Estimates, from a fitted model

ML-estimated room-temperature thermal conductivity [W/(cm K)]:
LiY0.6Lu0.4F4 | 0.0426
Ca1.004Mg0.982V0.011Mn0.0029Fe0.0002C2O6 | 0.061
FK2 | 0.56
NaTe | 0.0098
BaCuAlF7 | 0.0167
AgBiS1.6Se0.4 | 0.00341
Ce1.8Gd0.2O3 | 0.0279
PdBiSeCl2 | 0.0082